Output of a DFT surrogate for known or invented materials:

| crystal | system | functional | dissolution energy from the elemental solute [eV] |
|---|---|---|---|
| fcc elemental silver | Zr as a dilute alloying solute | ML-r2SCAN | 0.39 |